# Learned estimates of DFT results

| Formula | Symmetry | Functional | Remark | Result |
|---|---|---|---|---|
| LaAl(BO3)2 | C2/c, #15 | ML-HSE | - | electronic permittivity 3.27 |
| amorphous As37Si6S44Te13 | - | ML-r2SCAN+D3 | a learned potential made the glass | formation energy -0.11 eV/atom |